About these data: all values are estimated by a machine-learned model of the named method and are neither calculated nor measured. Some random noise has been added.

Note that the ML-predicted DFT-HSE06 association energy (positive if bound) for neutral pair from neutral constituents for a defect pair of an interstitial Cl atom and an interstitial H atom in hexagonal La2O3 is 3.5 eV.
[ML-predicted DFT-r2SCAN] The dopant segregation energy (positive if the dopant prefers the semiconductor interior to every interface site) for an interface between ScAg and silicon(110) containing the Be_Si substitutional defect (remark: an idealized interface) is about -1.6 eV.
For rhodium(001) on calcium fluoride (111) (fluorite type) with a sheet density of 8.9e14 S atoms per cm² between them (remark: this method failed a lab check: a work of adhesion's change between two substrates), ML-predicted r2SCAN+rVV10 gives the work of adhesion (energy per area to part the interface into relaxed surfaces, leaving the impurity where the energy is lower) as about 0.4 J m⁻².
For the pair binding energy for neutral pair from neutral constituents (isolated defects minus complex) of As_Si-Na_Si in Si, ML-predicted DFT-HSE06 yields about 1.8 eV.
For reference, the ML-predicted DFT-r2SCAN solute segregation energy (energy with the dopant at its preferred interface site less that with it in the semiconductor) for an interface between a-La0.8Si0.2O1.6 and silicon(100) containing a single Se atom replacing Si (remark: an idealized interface; a learned potential made the glass) is -0.44 eV.
The ML-predicted DFT-r2SCAN value of the bulk-to-interface transfer energy (dopant energy at the best interface site minus that in the semiconductor) for a-Ba0.8La0.2O1.1 on silicon(100) with one N atom in an interstitial position at the interface (remark: an idealized interface; a learned potential made the glass) is -3.5 eV.
Next is the (Al_Ge–Sc_Ge) defect complex in zinc-blende Si₀.₅Ge₀.₅ (chemically ordered alloy), where ML-predicted DFT-HSE06 puts the E_bind for neutral defects (> 0 is attractive) at 0.6 eV.
At the ML-predicted DFT-HSE06 level, the attachment energy (one extra neutral interstitial joining a neutral cluster, positive if bound) for the Sb4V cluster in Ge (germanium) after capturing an interstitial Au atom is 2.5 eV.
